ML-r2SCAN+rVV10 with HSE06 band edges gives Li on Zn's site in Cd3ZnSe4 [P-43m] (in the growth that favours it most) (remark: further charges may be stable) a formation energy with Fermi level in mid gap of 0.23 eV.